ML estimates for materials that may not exist (not calculations)

With ML-r²SCAN, we obtain for amorphous SiO2-SrO (molar ratio 59:41) (remark: a learned potential made the glass) a formation energy per atom of -3.1 eV per atom.

Calculations on the titanium tantalum oxide Ti7TaO16 in #111 with ML-r²SCAN yield an estimated E_gap of 0.0 eV.

With ML-HSE06, we obtain for MgPt(SO4)3 in R3c an estimated E_gap of 3.3 eV.

Calculations on the Cu-Ag-Ir-Pt compound CuAg8Ir2Pt4 in #5 with ML-r²SCAN yield an estimated E_gap of 0.0 eV.

Calculations on Al on Mg's site in MgZnS2 in Pmc21 with ML-HSE06 (remark: further charges may be stable) yield a (+/0) level relative to the valence band maximum of 3.9 eV.

Calculations on the Zn(0001)/BiOCl(001) (matlockite type) interface with ML-r²SCAN+rVV10 with HSE06 band edges yield an electron injection barrier of 0.0 eV.

Calculations on Sr3Ni3Ga4 in C2/m with ML-PBEsol + spin-orbit coupling yield an electron-phonon resistivity at 300 K of 51 μΩ·cm.

Calculations on the calcium indium phosphide Ca3InP3 in #62 with ML-r²SCAN (remark: without LO-TO splitting) yield a highest phonon wavenumber at q = 0 (without LO–TO splitting) of 327 cm^-1.

With ML-r²SCAN, we obtain for the Ca-La-Mg compound CaLa2Mg6 in #191 an estimated E_gap of 0.0 eV.

Calculations on Fm-3m Tl2PtCl6(111) on F-43m GaAs(111)B with ML-r²SCAN+rVV10 with HSE06 band edges yield a barrier height for holes going from Tl2PtCl6 to GaAs of -2.0 eV.

Calculations on monolayer ZrS2 on Pd(110) with ML-r²SCAN+rVV10 with HSE06 band edges (remark: this method failed a lab check) yield an electron injection barrier of 0.6 eV.

Calculations on the sodium dysprosium cadmium telluride NaDyCdTe3 in #63 (at 300 kelvin) with ML-r²SCAN+rVV10 yield a kL (no isotope scattering) of 0.8 W m⁻¹ K⁻¹.